Estimated by a model fitted to DFT

When the Al-terminated Ti3AlC2(0001) (312 MAX type)/NiAl(110) interface is calculated with ML-r2SCAN+rVV10 (remark: this method has passed no lab check, and failed one on pairs that react), the work of separation W_sep is 2.85 J/m2.
When a film of bct In(001) on cubic NbO(100) is calculated with ML-r2SCAN+rVV10, the work of separation W_sep is 2.36 J/m2.
When a film of tetragonal TaMoN(001) on cubic NaCl(110) is calculated with ML-r2SCAN+rVV10 (remark: this method failed a lab check: work of separation), the work of separation W_sep is 0.55 J/m2.
We ran ML-r2SCAN+rVV10 on a film of ζ-Fe2N-type W2C(010) on orthorhombic YGe(111) and found that its work of separation W_sep is 3.42 J/m2.
When a film of cubic RuAl(100) on monoclinic Ta6S(100) is calculated with ML-r2SCAN+rVV10, the work of separation W_sep is 5.59 J/m2.
When a film of tetragonal ZnGeAs2(101) on orthorhombic BaZnF4(010) is calculated with ML-r2SCAN+rVV10, the work of separation W_sep is 0.35 J/m2.
We ran ML-r2SCAN+rVV10 on I41/amd YSi2(001) on Pmmn Cu3Sn(100) and found that its work of separation W_sep is 2.05 J/m2.
We ran ML-r2SCAN+rVV10 on P6/mmm YSi2(11-20) on I-42d CuAlSe2(110) (remark: this method failed a lab check: work of separation) and found that its work of separation W_sep is 0.61 J/m2.
When a film of orthorhombic K2PtS2(001) on hexagonal GaS(0001) is calculated with ML-r2SCAN+rVV10, the work of separation W_sep is 0.23 J/m2.
When a film of orthorhombic Mo2C(101) on hexagonal YSF(0001) is calculated with ML-r2SCAN+rVV10 (remark: this method failed a lab check: work of separation), the work of separation W_sep is 1.26 J/m2.
We ran ML-r2SCAN+rVV10 on a film of tetragonal CuAlSe2(110) on tetragonal BaO2(001) and found that its work of separation W_sep is 0.85 J/m2.
When a film of CsCl-type HoMg(100) on zinc-blende BN(111)A is calculated with ML-r2SCAN+rVV10 (remark: this method failed a lab check: work of separation), the work of separation W_sep is 3.43 J/m2.
When a film of ε-Ni3N(0001) on β-Ta2N(0001) is calculated with ML-r2SCAN+rVV10, the work of separation W_sep is 6.13 J/m2.
We ran ML-r2SCAN+rVV10 on a film of hexagonal GaN(0001)A on trigonal SiO2(10-10) and found that its work of separation W_sep is 3.52 J/m2.
When a film of tetragonal Ba3In2O6(001) on rhombohedral RbHoS2(0001) is calculated with ML-r2SCAN+rVV10, the work of separation W_sep is 0.24 J/m2.
We ran ML-r2SCAN+rVV10 on a film of face-centered cubic Al(100) on tetragonal InGaSb2(001) [zincblende (100)] (remark: this method failed a lab check: work of separation) and found that its work of separation W_sep is 1.06 J/m2.
When Fm-3m Li3Sb(110) on Pnma Ca3SiO(110) is calculated with ML-r2SCAN+rVV10, the work of separation W_sep is 0.87 J/m2.
We ran ML-r2SCAN+rVV10 on a film of hexagonal PtSb(10-10) on cubic Ta3Al2C(110) and found that its work of separation W_sep is 2.99 J/m2.
We ran ML-r2SCAN+rVV10 on a film of hexagonal MoP(10-10) on orthorhombic SrCaSn(100) (remark: this method failed a lab check: work of separation) and found that its work of separation W_sep is 1.52 J/m2.
We ran ML-r2SCAN+rVV10 on a film of cubic Fe(110) on trigonal Ni2In3(01-11) and found that its work of separation W_sep is 2.65 J/m2.
We ran ML-r2SCAN+rVV10 on a film of cubic Co2MnSi(110) on orthorhombic perovskite BaTiO3(100) (remark: this method failed a lab check: work of separation) and found that its work of separation W_sep is 1.42 J/m2.
We ran ML-r2SCAN+rVV10 on a film of tetragonal Nb5Si3(110) on cubic Ca3BiN(100) (remark: this method failed a lab check: work of separation) and found that its work of separation W_sep is 1.75 J/m2.
When a film of monoclinic Li3TaO4(001) on cubic InP(110) is calculated with ML-r2SCAN+rVV10, the work of separation W_sep is 0.61 J/m2.
When a film of cubic Pd3Sn(100) on tetragonal Nb3B2(100) is calculated with ML-r2SCAN+rVV10, the work of separation W_sep is 4.19 J/m2.
When a film of B1 NdSb(100) on orthorhombic Ag2BaSnS4(001) is calculated with ML-r2SCAN+rVV10 (remark: this method failed a lab check: work of separation), the work of separation W_sep is 0.69 J/m2.
We ran ML-r2SCAN+rVV10 on P-6m2 MoP(10-10) on P-3m1 MgBe2N2(10-11) (remark: this method failed a lab check: work of separation) and found that its work of separation W_sep is 0.73 J/m2.
We ran ML-r2SCAN+rVV10 on Fm-3m Pt(100) on P-6m2 MoP(10-10) and found that its work of separation W_sep is 4.3 J/m2.
When a film of cubic CsF(110) on TiO2(110) (P4_2/mnm) is calculated with ML-r2SCAN+rVV10, the work of separation W_sep is 0.65 J/m2.
When a film of anti-ThCr2Si2-type La2BiO2(101) on tetragonal Hf5Te4(110) is calculated with ML-r2SCAN+rVV10, the work of separation W_sep is 1.14 J/m2.
When a film of cubic SrMg(110) on cubic Mo3Si(100) is calculated with ML-r2SCAN+rVV10, the work of separation W_sep is 2.24 J/m2.
When a film of L12 ScRh3(100) on tetragonal Cu2HgSiTe4(001) is calculated with ML-r2SCAN+rVV10 (remark: this method failed a lab check: work of separation), the work of separation W_sep is 2.32 J/m2.
When a film of cubic CaTe(100) on cubic Rb2PtCl6(100) is calculated with ML-r2SCAN+rVV10, the work of separation W_sep is 0.19 J/m2.